# Output of a DFT surrogate for real and hypothetical materials (not first-principles results)

crystal & symmetry & method & result \\
\hline
Al$_4$Rh$_5$Zn & #123 & ML-r2SCAN & optical reflectivity R at 450 nm 46.2 % \\
IBr & P21/c & ML-r2SCAN+SOC & valence-band spin-splitting energy 0.00 meV \\
CaPt$_2$ & #191 & ML-r2SCAN & magnetization M 0.000 μB per atom \\
GaVO3 & P63/mmc & ML-r2SCAN+U shifted to the HSE06 gap & direct-transition absorption coefficient α(589 nm) 0.0 per μm \\
Ca2Mn2Ga3 & C2/m & ML-r2SCAN & A$_U$ 0.92 \\
CaCl$_6$Cs$_2$Pt & #139 & ML-r2SCAN & r²SCAN energy gap without spin-orbit interaction 2.05 eV \\
BiO$_2$SbSn$_2$Te$_2$ & #43 & ML-r2SCAN & product of resistivity and electron mean free path along the least favourable axis 430 ×10⁻¹⁶ Ω m² \\
AlAuCoGa & #216 & ML-r2SCAN & ε″ (interband, 1.5 eV) 21.1 \\
Cu$_4$MgSe$_4$ & #121 & ML-r2SCAN & highest magnetic moment on any atom 0.131 Bohr magnetons \\
Cu$_8$Ir$_2$Ni$_{29}$Y$_9$ & #8 & ML-r2SCAN & ε″ (interband, 2 eV) 20.9 \\
CaGaPt & #129 & ML-r2SCAN & mean ε2 over 800–2500 nm (interband only, no Drude term) 29.0 \\
Fe$_4$MgO$_{16}$S$_4$ & #2 & ML-r2SCAN+U & slope of ln(magnetic moment) vs. ln(volume) 0.02 \\